{"formula": "AgCa6Sb3SF2", "sg": "C2/c", "case": "F interstitial (F(i))", "xc": "ML-HSE06", "remark": "further charges may be stable", "transition level ε(0/−1) measured from the VBM [eV]": 0.13}
{"formula": "lithium zinc nitride", "sg": "P2_1/c", "case": "N vacancy (V(N))", "xc": "ML-HSE06", "remark": "further charges may be stable", "transition level ε(0/−1) measured from the VBM [eV]": 2.19}
{"formula": "Bi6HfO16P2", "sg": "C2", "case": "Nb atom occupying a Hf lattice site (Nb(Hf))", "xc": "ML-r2SCAN with HSE06 band edges", "remark": "further charges may be stable", "transition level ε(0/−1) measured from the VBM [eV]": 3.85}
{"formula": "germanium arsenide", "sg": "C2/m", "case": "As vacancy (V(As))", "xc": "ML-HSE06", "remark": "further charges may be stable", "transition level ε(0/−1) measured from the VBM [eV]": 0.18}
{"formula": "CdMnCr4S8", "sg": "F-43m", "case": "Cr vacancy", "xc": "ML-HSE06", "remark": "further charges may be stable", "transition level ε(0/−1) measured from the VBM [eV]": 0.93}
{"formula": "gallium selenide", "sg": "R3m", "case": "O atom occupying a Se lattice site (O(Se))", "xc": "ML-r2SCAN+rVV10 with HSE06 band edges", "remark": "further charges may be stable", "transition level ε(0/−1) measured from the VBM [eV]": 1.60}
{"formula": "CaY2ZrO6", "sg": "R3", "case": "Mg on Ca's site", "xc": "ML-DD-RSH-CAM", "remark": "further charges may be stable", "transition level ε(0/−1) measured from the VBM [eV]": 6.84}
{"formula": "Nb2S9", "sg": "P-1", "case": "F atom occupying a S lattice site (F(S))", "xc": "ML-DD-RSH-CAM", "remark": "further charges may be stable", "transition level ε(0/−1) measured from the VBM [eV]": 0.78}